Estimated by a model fitted to DFT

F substituting for O paired with I substituting for N in orthorhombic disilicon dinitride oxide [Cmc21] was studied in ML-HSE06, where its binding energy (> 0 is attractive) for neutral defects equals 1.65 eV.

Within ML-predicted HSE06, Sc substituting for Y paired with a Be interstitial defect in bixbyite yttrium oxide is found to have a binding energy (> 0 is attractive) for Sc(Y)⁰ + Be(i)⁰ → (Sc(Y)-Be(i))⁰ of 0.25 eV.

As substituting for Ge paired with Br substituting for O in rutile germanium dioxide was studied in ML-HSE06 (remark: shallow levels aren't counted), where its (0/2+) defect level above the top of the valence band equals 2.9 eV.

Be substituting for Al paired with a F interstitial defect in α-alumina was studied in surrogate HSE06, where its binding energy (> 0 is attractive) for Be(Al)⁰ + F(i)⁰ → (Be(Al)-F(i))⁰ equals 1.38 eV.

Within surrogate HSE06, a Co interstitial defect paired with a H interstitial defect in polar orthorhombic hafnium oxide [Pca21] is found to have a binding energy (> 0 is attractive) for Co(i)³⁺ + H(i)¹⁺ → (Co(i)-H(i))⁴⁺ of -0.36 eV.

Within surrogate HSE06, vacancy-assisted diffusion of substitutional Se on Si sites in cubic silicon [Fd-3m] (diamond-cubic, q = -2) is found to have a migration barrier of 1.76 eV.

Ga on Si's site next to P on Si's site in beta-Si3N4 [P63/m] was studied in ML-estimated HSE06 (remark: shallow levels aren't counted), where its (4-/2-) defect level above the top of the valence band equals 5.55 eV.

Within ML-predicted HSE06, Ca substituting for Al paired with a Li interstitial defect in wurtzite aluminum nitride [P63mc] is found to have a binding energy (> 0 is attractive) for p-type limit, E_F = E_v of 0.03 eV.

Within ML-HSE06, In on Si's site next to interstitial H in 3C-SiC [F-43m] is found to have a binding energy (> 0 is attractive) for neutral defects of 3.11 eV.

Vacancy-assisted diffusion of substitutional F on Se sites in cubic zinc selenide [F-43m] (zinc-blende, q = -1) was studied in surrogate r2SCAN, where its migration barrier equals 2.29 eV.

Within surrogate HSE06, C on N's site next to interstitial Cl in BN [F-43m] (remark: shallow levels aren't counted) is found to have a (2-/0) defect level above the top of the valence band of 5.16 eV.

Ta on Ga's site next to interstitial Na in β-Ga2O3 [C2/m] was studied in estimated HSE06, where its binding energy (> 0 is attractive) for Fermi level at the host's own trapped hole's level equals -0.68 eV.

Sn substituting for Zr paired with W substituting for Zr in monoclinic zirconia was studied in surrogate HSE06, where its binding energy (> 0 is attractive) for Sn(Zr)²⁻ + W(Zr)⁰ → (Sn(Zr)-W(Zr))²⁻ equals 0.12 eV.

Antisite La on the O sublattice paired with a Na interstitial defect in A-type lanthanum oxide was studied in surrogate HSE06, where its binding energy (> 0 is attractive) for La(O)¹⁺ + Na(i)¹⁺ → (La(O)-Na(i))²⁺ equals 0.17 eV.

Vacancy-assisted diffusion of substitutional H on Si sites in cubic cobalt disilicide [Fm-3m] (fluorite-type) was studied in ML-predicted r2SCAN, where its migration barrier equals 1.42 eV.

Li substituting for W paired with Te substituting for Se in 2H-tungsten diselenide was studied in ML-predicted HSE06 (remark: shallow levels aren't counted), where its (2-/1-) defect level above the top of the valence band equals 0.92 eV.